Estimated by a model fitted to DFT

V5Si3(100)/hexagonal NbN(10-10) junction by ML-predicted r2SCAN+rVV10 -> separation work 3.87 J/m2